Task: estimate the ML-r²SCAN+rVV10 result for monolayer GaSe on TiN(110).
Answer: rigid work of separation 1.57 J/m²

Q: What does ML-r²SCAN+rVV10 give for monolayer BiOCl on Ir(100)?
A: The rigid work of separation is 0.69 J/m².

Q: What does ML-r²SCAN+rVV10 give for MoS2 monolayer supported on Mo(110)?
A: The rigid work of separation is 1.93 J/m².

Q: What does ML-r²SCAN+rVV10 give for arsenene monolayer supported on Cu(110)?
A: The rigid work of separation is 1.26 J/m².

Task: estimate the ML-r²SCAN+rVV10 result for MoTe2 monolayer supported on CoSi2(111).
Answer: rigid work of separation 0.42 J/m²

Task: estimate the ML-r²SCAN+rVV10 result for ZrNCl monolayer supported on Tl(10-10).
Answer: rigid work of separation 0.32 J/m²

Task: estimate the ML-r²SCAN+rVV10 result for SnS monolayer supported on TaC(100).
Answer: rigid work of separation 0.83 J/m²

Q: What does ML-r²SCAN+rVV10 give for ZrSe2 monolayer supported on HfTe2?
A: The rigid work of separation is 0.24 J/m².

Q: What does ML-r²SCAN+rVV10 give for monolayer ZrS3 on NbS2?
A: The rigid work of separation is 0.28 J/m².

Task: estimate the ML-r²SCAN+rVV10 result for monolayer PdSe2 on PdBi2.
Answer: rigid work of separation 0.44 J/m²

Task: estimate the ML-r²SCAN+rVV10 result for PtS2 monolayer supported on TaSe2.
Answer: rigid work of separation 0.30 J/m²

Task: estimate the ML-r²SCAN+rVV10 result for monolayer PtTe2 on VS2.
Answer: rigid work of separation 0.34 J/m²

Q: What does ML-r²SCAN+rVV10 give for PtSe2 monolayer supported on V(110)?
A: The rigid work of separation is 3.60 J/m².

Q: What does ML-r²SCAN+rVV10 give for GaSe monolayer supported on NiSi2(110)?
A: The rigid work of separation is 0.33 J/m².

Q: What does ML-r²SCAN+rVV10 give for PtSe2 monolayer supported on Rh(110)?
A: The rigid work of separation is 1.98 J/m².

Q: What does ML-r²SCAN+rVV10 give for monolayer BiOBr on IrO2(110)?
A: The rigid work of separation is 0.74 J/m².

Task: estimate the ML-r²SCAN+rVV10 result for MoS2 monolayer supported on RhTe2.
Answer: rigid work of separation 0.31 J/m²

Task: estimate the ML-r²SCAN+rVV10 result for monolayer SnS2 on TiN(110).
Answer: rigid work of separation 4.40 J/m²

Task: estimate the ML-r²SCAN+rVV10 result for WSe2 monolayer supported on 1T-TaS2.
Answer: rigid work of separation 0.33 J/m²

Task: estimate the ML-r²SCAN+rVV10 result for monolayer GaTe on Hf(0001).
Answer: rigid work of separation 1.83 J/m²

Task: estimate the ML-r²SCAN+rVV10 result for monolayer PdSe2 on Pt(100).
Answer: rigid work of separation 2.27 J/m²

Q: What does ML-r²SCAN+rVV10 give for MoSi2N4 monolayer supported on NbC(100)?
A: The rigid work of separation is 0.46 J/m².

Q: What does ML-r²SCAN+rVV10 give for monolayer MoSi2N4 on IrTe2?
A: The rigid work of separation is 0.29 J/m².

Task: estimate the ML-r²SCAN+rVV10 result for TiS3 monolayer supported on NbC(100).
Answer: rigid work of separation 0.84 J/m²